Surrogate-model predictions

At the ML-r2SCAN+rVV10 level, R-3m PdCoO2(01-12) on R3m MoS2(0001) (remark: this method failed a lab check: work of separation) shows a work of separation of 0.71 J/m². At the ML-r2SCAN+rVV10 level, Fm-3m Co(110) on Pm-3m RbCaF3(100) (remark: this method failed a lab check: work of separation) shows a work of separation of 0.55 J/m². According to ML-r2SCAN+rVV10, Fm-3m SnTe(111) on P63mc CdSe(0001)B has a work of separation of 0.78 J/m². At the ML-r2SCAN+rVV10 level, Pnma TiSi(110) on I4/mcm Co2B(211) shows a work of separation of 3.71 J/m². At the ML-r2SCAN+rVV10 level, a film of CuS2(100) (Pa-3) on NaF(100) (Fm-3m) (remark: this method failed a lab check: work of separation) shows a work of separation of 0.25 J/m². At the ML-r2SCAN+rVV10 level, a film of Ga2Te5(121) (I4/m) on Nd2O2Te(103) (I4/mmm) shows a work of separation of 0.68 J/m². At the ML-r2SCAN+rVV10 level, Fm-3m ScSb(100) on P4mm BaTiO3(100) (remark: this method failed a lab check: work of separation) shows a work of separation of 1.58 J/m². According to ML-r2SCAN+rVV10, a film of ThP(100) (Fm-3m) on WC(10-10) (P-6m2) has a work of separation of 2.59 J/m².